# A fitted model's guesses (not simulated directly)

When Sb(0001) bonded to rutile-type OsO2(110) is calculated with ML-r2SCAN+rVV10 (remark: this method failed a lab check), the work of separation is 1.28 J/m². When monolayer HfSe2 supported on Ni(111) is calculated with ML-r2SCAN+rVV10 with HSE06 band edges (remark: this method failed a lab check), the electron barrier is 0.23 eV. When lanthanum tin copper germanide (La2SnCuGe2) (P-6m2, No. 187) is calculated with ML-r2SCAN meta-GGA, the formation energy is -0.79 eV/atom. We ran ML-r2SCAN with HSE06 band edges on the interface between Mg2Cu and O-terminated diamond(001) (remark: this method failed a lab check) and found that its electron barrier is 3.97 eV. We ran ML-r2SCAN+rVV10 with HSE06 band edges on the point defect Bi_{Y} in sodium yttrium bismuth selenide (Na3YBi2Se6) (C2/m, No. 12) (remark: further charges may be stable) and found that its transition level above valence band (0/-1) is 2.00 eV. We ran ML-r2SCAN with HSE06's shift on amorphous Si25Ge15S45Se15 (remark: a learned potential made the glass; this method failed a lab check) and found that its estimated Tauc gap is 2.10 eV. We ran ML-r2SCAN+rVV10 on the point defect Vac_{Ca}^{×} in calcium erbium telluride (CaErTe2) (R-3m, No. 166) (Ca-rich chemical potentials) and found that its formation energy is 1.29 eV. When the TaTe2(20-1) [C2/m]/AlSb(111)B [F-43m] interface, fit 2 is calculated with ML-r2SCAN+rVV10 with HSE06 band edges (remark: this method failed a lab check), the electron barrier is 1.34 eV. When the (010) surface of HfSiAl2 (Cmcm) is calculated with ML-r2SCAN meta-GGA, the surface energy is 1.29 J/m2. When thulium indium telluride (Tm2InTe) (Cmcm, No. 63) is calculated with ML-r2SCAN+rVV10, the shear modulus is 38.0 GPa. We ran ML-r2SCAN+rVV10 with HSE06 band edges on Zn2SnO4(101) [Imma] [spinel (111)] covered by MgGeN2(010) [Pna21] and found that its valence offset (film less substrate) is 0.96 eV. When the (210) surface of AsBiSe4 (I41/acd) (from the bulk band edges) is calculated with ML-r2SCAN meta-GGA, the ionization energy is 5.68 eV. We ran ML-r2SCAN meta-GGA on NiSi2 on c-BN(110) and found that its interface energy is 3.53 J/m². When HfCo on Ge(110) is calculated with ML-r2SCAN meta-GGA, the interface energy is 0.64 J/m². We ran ML-r2SCAN+rVV10 on Rb6OBr4 (R-3c, No. 167) and found that its mean electron effective mass is 0.40 m_e. We ran ML-r2SCAN meta-GGA on Ca4AlN (Cmcm) and found that its phonon-limited resistivity at 300 K is 48 μΩ cm.